Estimates, from a fitted model

For each compound: ML-estimated dielectric constant; ML-estimated rigidity modulus [GPa]
AsO6TbTi, 17.4 67
MnNa6C2S7, 8.9 12
Ca3Zr6Re2O19, 23.5 80
O5PPbSb, 20.8 24
TmRuO3, 15.4 72
H4NO7V2Yb, 9.2 31
silver tantalum niobium oxide (AgTa0.1Nb0.9O3), 205 61
LaHAs2O7·3H2O, 7.5 20
Si0.82Al0.18O2 [P42/mnm], 9.1 160
AlTiVO6, 14.3 64
B3C10I3O13, 3.34 6.8
B2Ca5GeO6, 11.4 51
barium sodium vanadium oxide (BaNa2V4O12), 8.9 22
lead hafnium titanium oxide (PbHf0.38Ti0.62O3), 352 46
PS3Tl3, 24.2 6.3
Ca2.5Sr0.5N0.94O0.04Bi, 23.7 45
CaCo0.92Al0.1504Ga0.0096Si1.92O6, 8.4 67
O7Sb2Sn, 13.0 90
Na3CsO2, 11.5 18
Br2O5, 8.1 11
Ba0.03Sr0.97Co0.92Al0.16Si1.92O6, 8.2 56
Ge3O9SnSr, 8.7 42
Ba2Cd2P2O, 24.2 32
aluminum monosulfide (AlS), 8.7 21